Task: estimate the ML-r²SCAN with HSE06 band edges result for La on Sr's site in Ba2SrWO6 (space group C2/m) (remark: further charges may be stable).
Answer: (+/0) charge transition level above the VBM 4.0 eV

Task: estimate the ML-r²SCAN with HSE06 band edges result for Zn/H-terminated diamond (110) (remark: this method failed a lab check).
Answer: Φ$_{Bn}$ 4.9 eV

Task: estimate the ML-HSE06 result for Li2ZnGe5 (space group I-42d).
Answer: estimated electronic band gap 0.6 eV

Task: estimate the ML-r²SCAN, quasi-harmonic to first order result for Nb$_{3}$Te$_{4}$ (space group C2/m).
Answer: mean linear thermal expansion coefficient at 300 K from r2SCAN 12 ppm/°C

Task: estimate the ML-r²SCAN+rVV10 result for Ba$_{3}$Ra$_{3}$Sc$_{4}$Cl$_{4}$O$_{10}$ (space group I4/mmm).
Answer: m$_{e}$* 0.9 mₑ

Task: estimate the ML-r²SCAN+U and HSE06 result for CrAmO$_{3}$ (space group P2$_{1}$/c).
Answer: static dielectric constant ε$_{0}$ 19

Task: estimate the ML-HSE06 result for Gd$_{3}$MgAlS$_{7}$ (space group C2).
Answer: estimated electronic band gap 3.2 eV

Q: What does ML-HSE06 give for Y$_{2}$LuF$_{15}$ (space group C2/c)?
A: The ion-clamped dielectric constant is 2.4.

Q: What does ML-r²SCAN with hybrid band edges give for the Ga$_{0.8}$Hf$_{0.2}$S$_{1.37}$P$_{0.15}$/GaN heterojunction (remark: a learned potential made the glass; this method failed a lab check)?
A: The conduction band offset E$_{c}$(Ga$_{0.8}$Hf$_{0.2}$S$_{1.37}$P$_{0.15}$) − E$_{c}$(GaN) is 1.3 eV.

Task: estimate the ML-r2SCAN result for Ti$_{12}$Ga$_{2}$Te$_{24}$Pd (space group P$\bar{3}$1m).
Answer: formation energy per atom -0.8 eV/atom

Task: estimate the ML-r²SCAN+U result for CoMn$_{2}$O$_{6}$ (space group P4$_{2}$/mnm).
Answer: estimated electronic band gap 0.5 eV

Q: What does ML-r²SCAN with HSE06 band edges give for substitutional O on the Se site in Sr$_{4}$AgAuSe$_{6}$ (space group Cmcm) (at the defect's most favorable μ limit) (remark: further charges may be stable)?
A: The formation energy for E$_{F}$ in the middle of the band gap is 1.4 eV.

Q: What does ML-DD-r²SCANH with spin-orbit coupling give for C$_{26}$H$_{27}$NO$_{4}$ (space group P1)?
A: The estimated electronic band gap is 5.8 eV.

Q: What does ML-r2SCAN give for SrBiO(BO3) (space group Pnma)?
A: The static dielectric constant ε$_{0}$ is 12.

Q: What does ML-r2SCAN give for Y$_{3}$GaN(210) (space group Pm$\bar{3}$m)?
A: The surface energy is 1.4 J/m2.

Task: estimate the ML model of the study of a defect (r²SCAN, against HSE06's band edges) result for N vacancy in Mg2GaVN4 (space group Pbca) (remark: further charges may be stable).
Answer: mid-gap defect formation energy in the most favourable chemical-potential limit 1.7 eV

Q: What does ML-r2SCAN give for Cr$_{4}$C$_{3}$N (space group R3m)?
A: The K$_{0}$ is 367 GPa.

Task: estimate the ML-r2SCAN result for HfSiO$_{4}$ with a PdZr overlayer (remark: a learned potential made the glass).
Answer: unrelaxed W$_{sep}$ 2.1 J/m2

Task: estimate the ML-r2SCAN result for a neutral Zn vacancy in AuZn2 (space group Fm-3m) (Zn-rich).
Answer: formation energy 0.6 eV

Task: estimate the ML-r2SCAN result for SrPb$_{2}$NdGaTi$_{3}$O$_{12}$ (space group P2$_{1}$).
Answer: static dielectric constant ε$_{0}$ 78

Task: estimate the ML-r²SCAN+U and HSE06 result for V$_{12}$CoCu$_{16}$TeO$_{44}$ (space group C2/c).
Answer: static dielectric constant ε$_{0}$ 13

Q: What does ML-r²SCAN+rVV10 give for Sc$_{5}$Pd$_{4}$Si$_{6}$(101) (space group Immm)?
A: The surface energy is 1.8 J/m2.

Task: estimate the ML-r²SCAN+rVV10 with HSE06 band edges result for Pm-3m YPd3(100) on Pm-3m CsPbCl3(100) (remark: this method failed a lab check).
Answer: Φ$_{Bn}$ 0.6 eV

Task: estimate the ML-r2SCAN result for Mg$_{5}$MnS$_{6}$ (space group C2/m).
Answer: valence-band hole effective mass 2.7 mₑ